Estimates for ideal, clean interfaces

Pm-3m LuMg(100) on R-3c Ni3C(01-12) was studied in ML-predicted r2SCAN+rVV10, where its work of separation equals 4.46 J/m².
Within ML-predicted r2SCAN+rVV10, Pm-3m ScAl3(111) on Fm-3m Rb2Se(111) (remark: this method failed a lab check: work of separation) is found to have a work of separation of 0.57 J/m².
Zr3Al3C5(0001) [P63/mmc]/silver cobalt oxide (0001) [P63/mmc] was studied in ML-predicted r2SCAN+rVV10 (remark: this method failed a lab check: work of separation), where its work of separation equals 2.41 J/m².
Within ML-predicted r2SCAN+rVV10, Ti2InN(0001) [P63/mmc]/Y5Ge3(0001) [P63/mcm] is found to have a work of separation of 3.03 J/m².
Within ML-predicted r2SCAN+rVV10, platinum(111) [Fm-3m]/BiGaO3(100) [Pcca] (remark: this method failed a lab check: work of separation) is found to have a work of separation of 1.49 J/m².
zinc(0001) [P63/mmc]/SrZn2As2(10-11) [P-3m1] was studied in ML-predicted r2SCAN+rVV10 (remark: this method failed a lab check: work of separation), where its work of separation equals 0.85 J/m².
Within ML-predicted r2SCAN+rVV10, MnIr(101) [P4/mmm]/barium metasilicate (001) [P212121] (remark: this method failed a lab check: work of separation) is found to have a work of separation of 1.09 J/m².
Within ML-predicted r2SCAN+rVV10, I4/mcm Co2B(110) on Fm-3m Rb2PbCl6(111) (remark: this method failed a lab check: work of separation) is found to have a work of separation of 2.16 J/m².
K3OI(110) [Pm-3m]/gadolinium titanate (110) [Fd-3m] was studied in ML-predicted r2SCAN+rVV10, where its work of separation equals 0.57 J/m².
Within ML-predicted r2SCAN+rVV10, ZrRh3(100) [Pm-3m]/lanthanum rhodate (001) [Pnma] (remark: this method failed a lab check: work of separation) is found to have a work of separation of 3.43 J/m².
platinum(100) [Fm-3m]/Co2FeAl(100) [Fm-3m] was studied in ML-predicted r2SCAN+rVV10, where its work of separation equals 5.96 J/m².
Within ML-predicted r2SCAN+rVV10, Pnma ZrGe(001) on Pm-3n V3Ge(110) is found to have a work of separation of 3.33 J/m².
Within ML-predicted r2SCAN+rVV10, Fd-3m NdPt2(110) on Pnma NaMgF3(001) (remark: this method failed a lab check: work of separation) is found to have a work of separation of 1.07 J/m².
Within ML-predicted r2SCAN+rVV10, titanium aluminide (001) [P4/mmm]/strontium zirconate (010) [Pnma] (remark: this method failed a lab check: work of separation) is found to have a work of separation of 2.66 J/m².
Within ML-predicted r2SCAN+rVV10, VIr3(111) [Pm-3m]/Ti2GaN(0001) [P63/mmc] is found to have a work of separation of 5.99 J/m².
Within ML-predicted r2SCAN+rVV10, P6/mmm NbAu2(10-10) on Fm-3m NiSi2(110) is found to have a work of separation of 3.52 J/m².